According to ML-r2SCAN+rVV10, amorphous Ti77Zn23 oxide (remark: a learned potential made the glass) has a tensile modulus of 118 GPa. At the ML-r2SCAN+rVV10 level, glassy germanium-silicon-antimony-tellurium (57 at.% Ge, 9 at.% Si, 7 at.% Sb and 27 at.% Te) (remark: a learned potential made the glass) shows a tensile modulus of 47.8 GPa. At the ML-r2SCAN+rVV10 level, glassy Ti12Zr11.6B11.6O64.7 (remark: a learned potential made the glass) shows a tensile modulus of 104 GPa. At the ML-r2SCAN+rVV10 level, amorphous In41Al26Zr22Si11 oxide (remark: a learned potential made the glass) shows a tensile modulus of 115 GPa. At the ML-r2SCAN+rVV10 level, amorphous Si58Mg35Zr7 oxide (remark: a learned potential made the glass) shows a tensile modulus of 88 GPa. At the ML-r2SCAN+rVV10 level, glassy Te16.9Zr14.2La2.7O66.2 (remark: a learned potential made the glass) shows a tensile modulus of 64 GPa. At the ML-r2SCAN+rVV10 level, glassy silicon-carbon-oxygen-hydrogen (14 at.% Si, 17 at.% C, 7 at.% O and 62 at.% H, ρ = 2.504 g/cm³) (remark: a learned potential made the glass) shows a tensile modulus of 167 GPa. According to ML-r2SCAN+rVV10, glassy Hf18.7Zr11.2La4.1O66 (remark: a learned potential made the glass) has a tensile modulus of 134 GPa. At the ML-r2SCAN level, glassy iron-cobalt-hydrogen (52 at.% Fe, 18 at.% Co and 30 at.% H) (remark: a learned potential made the glass; the modulus is about 15% above a fully relaxed glass's) shows a tensile modulus of 141 GPa. At the ML-r2SCAN+rVV10 level, glassy Ti15.5Hf12.6Sr7.9O64 (remark: a learned potential made the glass) shows a tensile modulus of 105 GPa. At the ML-r2SCAN+rVV10 level, amorphous Al57La43 oxynitride with 55% N (remark: a learned potential made the glass) shows a tensile modulus of 111 GPa. According to ML-r2SCAN+rVV10, glassy B0.732N0.268:H (29 at.% H, ρ = 2.651 g/cm³) (remark: a learned potential made the glass) has a tensile modulus of 431 GPa. At the ML-r2SCAN+rVV10 level, glassy germanium-silicon-selenium (62 at.% Ge, 14 at.% Si and 24 at.% Se) (remark: a learned potential made the glass) shows a tensile modulus of 64 GPa. At the ML-r2SCAN+rVV10 level, amorphous Ga38Ge38Se24 (remark: a learned potential made the glass) shows a tensile modulus of 73 GPa. At the ML-r2SCAN level, amorphous Ca55Ti22Zr19Fe4 (remark: a learned potential made the glass; the modulus is about 15% above a fully relaxed glass's) shows a tensile modulus of 25.1 GPa. According to ML-r2SCAN+rVV10, glassy Sn19Zn18.2Sr3.2O59.5 (remark: a learned potential made the glass) has a tensile modulus of 109 GPa.